Estimates, from a fitted model

# ML-estimated band gap [electron volts]; ML-estimated volume per atom [Å³]; ML-estimated Debye temperature [K]; ML-estimated thermal conductivity λ [W/(m K)]
Ag3Al8Bi7O24 3.0 13.40 350 1.67
ErSbPd 0.22 22.6 270 2.68
Ni0.15Zn0.85C2Se2O8F2 4.5 12.78 330 1.63
Ge3N3.95C0.05 3.2 12.30 600 28.8
KIn0.9Bi0.1P2S7 2.7 24.8 210 0.91
SrWS4 2.3 25.2 210 1.82
NiAl2S4 1.5 18.37 350 4.49
KRb2BiCl6 3.3 32.9 160 0.51